# Output of a DFT surrogate for real and hypothetical materials

Crystal	Symmetry	Case	Theory	Remark	Result
interface between Y$_{0.7}$Si$_{0.3}$O$_{1.65}$ and 4H-SiC	-	-	ML-r2SCAN with hybrid band edges	a learned potential made the glass; this method failed a lab check	electron injection barrier 1.03 eV
Ba$_{2}$Zr$_{4}$GaSbTe$_{2}$O$_{7}$	P$\bar{1}$	-	ML-r²SCAN	-	r2SCAN-calculated ε$_{inf}$ 8.5
strontium tungstate(110) slab	I4$_{1}$/a	from the bulk band edges	ML-HSE	-	ionization potential (IP) 8.38 eV
amorphous ITZO (In:Zn:Sn = 51:31:18)	-	-	ML-r2SCAN+rVV10	a learned potential made the glass	ΔE$_{form}$ -1.72 eV atom⁻¹
amorphous niobium silicon oxide (Nb$_{0.91}$Si$_{0.09}$O$_{2.455}$)	-	-	ML-r2SCAN+rVV10	a learned potential made the glass	density ρ 3.94 g/cm³
amorphous S-Si-As (24 at.% Si and 19 at.% As, balance S)	-	-	ML-r2SCAN+D3	a learned potential made the glass	energy of formation per atom -0.42 eV atom⁻¹
La$_{9}$Zn$_{6}$In$_{2}$Ga$_{8}$(131) slab	C2/m	-	ML-r²SCAN	-	surface energy γ 1.00 J/m^2
CaNiSi$_{2}$O$_{6}$ clinopyroxene	-	-	ML-r2SCAN+U and HSE06	-	static dielectric constant ε$_{0}$ 8.0
amorphous W72N24P4	-	-	ML-r²SCAN	a learned potential made the glass	density ρ 16.16 g/cm³
MoCr$_{4}$(121) slab	I4/m	-	ML-r²SCAN	-	energy of adsorption of CO (r²SCAN meta-GGA) -2.30 eV
LaAuO	R-3m	at 300 K	ML-r²SCAN	-	lattice thermal conductivity without isotope scattering 3.22 W/m·K
Ba$_{4}$Zn$_{6}$SnSb$_{3}$As$_{7}$	P4$_{2}$/nmc	-	ML-r2SCAN+rVV10	-	predicted VBM–CBM gap 0.00 eV
Mg$_{3}$Cu$_{2}$Ga$_{9}$	Pc	-	ML-r²SCAN	-	plasma frequency ω$_{p}$ 5.15 eV
I-4 BPO4(100) on Fm-3m CsF(100)	-	-	ML-r2SCAN+rVV10 with HSE06 band edges	-	barrier height for holes going from BPO$_{4}$ to CsF -4.63 eV
LaAg$_{2}$CuF$_{8}$(010) slab	P$\bar{1}$	-	ML-BEEF-vdW, on RPBE's structures	-	BEEF-vdW nitrogen adsorption energy E$_{ads}$ 2.82 eV
hafnium molybdate	C2/c	iron on the hafnium site (Fe$_{Hf}$)	ML-r2SCAN with HSE06 band edges	further charges may be stable	(-1/0) CTL above the VBM 1.19 eV
Cs$_{3}$FeO$_{3}$	P2$_{1}$/c	-	ML-r²SCAN	-	static dielectric constant ε$_{0}$ 11.4
amorphous aluminum yttrium zirconium oxide (Y/(Al+Y+Zr) = 0.33, Zr/(Al+Y+Zr) = 0.05)	-	-	ML-r2SCAN with HSE06's shift	a learned potential made the glass; this method failed a lab check	predicted E$_{g}$ (Tauc) 5.72 eV
LaPd$_{4}$Si$_{2}$	P4$_{2}$/mnm	-	ML-r²SCAN	-	plasma frequency ω$_{p}$ 3.75 eV
OsSb$_{2}$Se(010) slab	P2$_{1}$/c	-	ML-r²SCAN	-	work function φ 4.73 eV
Ca$_{2}$AgRuO$_{6}$	R3	-	ML-r²SCAN	without LO-TO splitting	top zone-centre optical mode 617 cm^-1
SrTb$_{2}$RhO$_{6}$	P2$_{1}$/c	-	ML-r²SCAN	-	m$_{h}$ 6.2 m_0
TbRu2Si2 (terbium ruthenium silicide)	I4/mmm, tetragonal	(103) face	ML-r²SCAN	-	surface energy γ 1.89 J/m^2
hexagonal Co(0001) on SiO$_{2}$(110) (I$\bar{4}$2d)	-	-	ML-r2SCAN+rVV10	this method failed a lab check	separation work 1.73 J/m^2